According to ML-HSEsol, Cs2Te5 in C2/m has an optical dielectric constant of 9.7.